Approximate values from a learned model for known or invented materials:

PrCa2Ir2 in I4/mmm, tetragonal / ML-r2SCAN / cohesive energy with spin-orbit coupling: 4.60 eV/atom
CaSb2O6 in P-31m, trigonal, at 300 kelvin / ML-r2SCAN / lattice thermal conductivity in 100 nm grains: 8.4 W/(m K)
Pd2Pt4Mg in C2/m, monoclinic / ML-r2SCAN / elastic constant (C44): 82.5 GPa
PdSi (101) [Pnma] on top of YGe3 (010) [Cmcm] / ML-r²SCAN+rVV10 / contact potential: 1.00 eV
TcMn2B4 in Immm, orthorhombic / ML-r2SCAN / unscreened plasma energy of free electrons: 3.93 eV
ZrSb in P63/mmc, hexagonal / ML-r²SCAN+rVV10 / density: 7.10 g/cm³
La4Y3SbC3S6 in P63mc / ML-r2SCAN / r2SCAN gap without the coupling: 0.52 eV
Ba5Bi2O2 in C2/m, monoclinic / ML-r²SCAN + spin-orbit coupling / conduction spin splitting: 0.0 meV
Ti2Cu2P3 in R-3m, rhombohedral / ML-r²SCAN+rVV10 / states at Fermi level with spin-orbit coupling: 0.410 per eV per atom
ZnAlFeO4 in Imma, orthorhombic, at 300 kelvin / ML-r²SCAN+U / median free path (heat carriers): 142 nm
BeIn2SiO6 in C2, monoclinic, at 300 kelvin / ML-r2SCAN / lattice thermal conductivity: 7.9 W/(m K)
Sb2MnCoNi2 in Pmc21 / ML-r2SCAN / largest atomic moment: 3.87 μB
CaPd2Au10 in Fmmm / ML-r2SCAN / resistivity times mean free path along worst axis: 18.7 ×10⁻¹⁶ Ω m²
Cmcm Gd3NbO7(100) on Fd-3m Si(111) / ML-r²SCAN+rVV10 with HSE06 band edges (remark: 4f levels left out) / conduction offset (film less substrate): -0.04 eV
MgCuAuGa in F-43m, cubic / ML-r2SCAN / formation energy with spin-orbit coupling: -0.25 eV/atom
Sr6LaV2W3O18 in P21, monoclinic / ML-r²SCAN+U and HSE06 / electronic polarisability: 50.5 Å³ per formula unit